The numbers that follow are not calculations or measurements: all are machine-learned estimates of what the specified method would give. Some random noise has been added.

For As on O's site next to interstitial Co in hexagonal La2O3 (P-3m1), ML-HSE06 hybrid DFT gives the Eb (neutral defects, positive = bound) as 3.6 eV.
For a lithium–gold defect pair (Li(i)–Au(Zr)) in monoclinic ZrO2 (P2_1/c), we find the ML-HSE06 hybrid DFT E_bind for neutral pair from neutral constituents (energy cost of separating the pair) to be 3.9 eV.
Result for the Na_Al-Fe_i associate in AlN (aluminum nitride), ML-HSE06 hybrid DFT level, binding energy (positive if they attract) (between neutral defects): 5.79 eV.
Within the ML-HSE06 hybrid DFT approximation, the binding energy (positive if they attract) (between neutral defects) for the palladium–hafnium complex (Pd_Mo–Hfᵢ) in 2H-MoS₂ (P6₃/mmc, no. 194) takes the value 4.24 eV.
The ML-HSE06 hybrid DFT value of the binding energy (positive if they attract) (between neutral defects) for As on B's site next to Nb on B's site in BN (F-43m) is 0.3 eV.
Note that the ML-HSE06 hybrid DFT binding energy (positive if they attract) (between neutral defects) for the C_O–Te_O center in Si2N2O (Cmc2_1, orthorhombic) is about 0.9 eV.
We report the ML-HSE06 hybrid DFT pairing energy (neutral pair from neutral constituents, isolated defects minus complex) for the Ag_i–O_i complex in zinc selenide as 1.9 eV.
Modelling the (As_In–Wᵢ) defect complex in InGaZnO₄ (IGZO) (#10, ordered mixed crystal) with ML-HSE06 hybrid DFT, one finds that the binding energy (positive if bound) for neutral pair from neutral constituents is 2.09 eV.
Evaluating the E$_{bind}$ for neutral defects (positive = bound) for the $\mathrm{N_{i}}$–$\mathrm{V_{S}}$ complex in tungstenite (S$_2$W) (No. 194) with ML-HSE06 hybrid DFT gives about 3.67 eV.
At the ML-HSE06 hybrid DFT level, the binding energy (positive if they attract) (between neutral defects) for the C_O–Au_Al center in rhombohedral LaAlO3 (R-3c) is 2.20 eV.
Using ML-HSE06 hybrid DFT, we find that the pairing energy for neutral defects (> 0 is attractive) for the Sc_i–In_Ti pair in anatase TiO2 is about 4.0 eV.
In the ML-HSE06 hybrid DFT description of a Te_{C}-H_{C} pair in 4H-SiC, the complex binding energy (isolated defects minus complex) for neutral defects is 3.90 eV.
